Estimated by a model fitted to DFT

estimated HSE06 gives Ba on Hf's site next to a vacancy of Hf in monoclinic HfO2 in P21/c (remark: shallow levels aren't counted) a transition level (2−/0) above E$_v$ of 1.79 eV.

ML-HSE06 predicts that the (Y$_\text{Al}$ + Fe$_\text{Al}$) complex in theta-alumina (remark: shallow levels aren't counted) has a double acceptor level (2−/1−) above E$_v$ of 6.39 eV.

surrogate HSE06 predicts that the (V$_\text{Zr}$ + Sc$_\text{Zr}$) complex in monoclinic zirconia (remark: shallow levels aren't counted) has a transition level (5−/3−) above E$_v$ of 2.26 eV.

ML-HSE06 predicts that the (Mn$_\text{i}$ + Cu$_\text{Ti}$) complex in anatase (titanium dioxide) (remark: shallow levels aren't counted) has a double acceptor level (2−/1−) above E$_v$ of 3.26 eV.